Surrogate-model predictions.

Formula, Symmetry, Case, Functional, Remark, Transition level above valence band (+1/0) [eV]
tetragonal cadmium diarsenide (CdAs2), I4_122, Te dopant on an As site, ML-r²SCAN+rVV10 with HSE06 band edges, further charges may be stable, 0.91
tetragonal HfSiS4, I4_1/amd, La dopant on a Hf site, ML-r²SCAN, further charges may be stable, 0.13
tetragonal cuprous selenide (Cu2Se), P4_32_12, Cu self-interstitial, ML-r²SCAN with HSE06 band edges, further charges may be stable, 1.32
trigonal caesium bismuth bromide, -, Br vacancy, ML-HSE, further charges may be stable, 2.07
monoclinic calcium aluminum arsenide (Ca3Al2As4), C2/c, antisite Al on the As sublattice, ML-r²SCAN with HSE06 band edges, further charges may be stable, 0.32
cubic trimagnesium diphosphide (Mg3P2), Ia-3, S dopant on a P site, ML-DD-RSH-CAM, further charges may be stable, 2.50
hexagonal AsAlCO, P6_3mc, O vacancy, ML-HSE, further charges may be stable, 0.54
tetragonal ordered MgTe0.5Se0.5, I-42d, N dopant on a Se site, ML-r²SCAN+rVV10 with HSE06 band edges, further charges may be stable, 0.26